# Neural-network predictions

ML-r2SCAN+U run on CoV₂O₁₀Ge₂ (P2₁/c) finished: G = 60 GPa